1. germanium dioxide (space group P4_2/mnm), (101) surface: ML-r²SCAN ionisation energy 8.0 eV
2. dehydrated K-natrolite (K2Al2Si3O10): ML-r²SCAN electron effective mass 0.5 m_e
3. MgTi6FeS12 (space group Amm2): ML-r²SCAN G-modulus 39 GPa
4. RuZn3–GaN(000-1) interface: ML-r²SCAN interface energy 1.4 J/m^2
5. bismuth (space group R-3m), dilute-limit Zn incorporation: ML-r²SCAN+rVV10 E_sol relative to the pure solute element 0.9 eV
6. Al0.5625Ga0.4375P0.6875Sb0.3125/GaAs, (001) orientation, at the in-plane lattice constant of GaAs: ML-HSE06 + SOC (remark: this method failed a lab check) valence-band offset (Al0.5625Ga0.4375P0.6875Sb0.3125 minus GaAs) 0.0 eV
7. InAs/Al0.375Ga0.625As0.1875Sb0.8125, (001) orientation, at the in-plane lattice constant of GaSb: ML-HSE06 + SOC (remark: this method failed a lab check) conduction-band offset (Al0.375Ga0.625As0.1875Sb0.8125 minus InAs) 1.0 eV
8. monolayer GeSe on NiSi2(111): ML-r²SCAN+rVV10 unrelaxed work of separation W_sep 1.1 J/m^2
9. Sr2ZnH2F4 (space group I4/m), (310) surface: ML-r²SCAN+rVV10 ionisation energy 5.8 eV
10. Au2O(SeO3)2 (space group Pba2), Sr atom occupying an Au lattice site: ML-HSE06 (remark: further charges may be stable) (-1/0) charge transition level above the VBM 1.1 eV
11. MnTi on a-HfO2: ML-r²SCAN (remark: a learned potential made the glass; this method failed a lab check) Φ_m,eff 3.6 eV
12. Tl2Ag2P2Ru2Se5 (space group Pbcm): ML-r²SCAN+rVV10 incompressibility 60 GPa